{"formula": "Rb5Sb2Br12", "sg": "Fdd2, No. 43", "xc": "ML-r2SCAN+rVV10", "cohesive energy with spin-orbit coupling [eV/atom]": 2.70}